# Approximate values from a learned model for real and hypothetical materials

* Ca2Pb6Ge3 (space group R-3c): ML-r2SCAN meta-GGA bulk modulus B 38.8 GPa
* CuSiSe3 (space group P21/m): ML-r²SCAN+rVV10 estimated energy band gap 0.00 eV